Output of a DFT surrogate for known or invented materials (not first-principles results):

Calculations on RbCuMnS2 (space group I-4m2) with ML-r2SCAN meta-GGA yield a largest local moment of 4 Bohr magnetons.

With ML-r2SCAN meta-GGA, we obtain for Zn₂CoRh (space group Fm3̄m) a largest local moment of 1.7 Bohr magnetons.

Calculations on K$_{3}$LiFe$_{2}$O$_{8}$ (space group C2/c) with ML-r2SCAN meta-GGA yield a largest local moment of 1.4 Bohr magnetons.

Calculations on YIrF$_{6}$ (space group R$\bar{3}$) with ML-r2SCAN meta-GGA yield a largest local moment of 1.1 Bohr magnetons.